| Formula | Method | Interface energy [J/m²] |
|---|---|---|
| Ti3Pt5 on AlGaN2(000-1) | ML-r2SCAN meta-GGA | 1.52 |